Calculated results with some random noise added

monoclinic HfO2 (P21/c), Ti substituting for Hf beside N substituting for O; approximate HSE06 (remark: the host may rearrange around N_O–Ti_Hf(+5); the host may rearrange around N_O(+6); N_O(+6) may not be converged); binding energy (positive if they attract) (Fermi level at the host's own trapped hole's level): 0.89 eV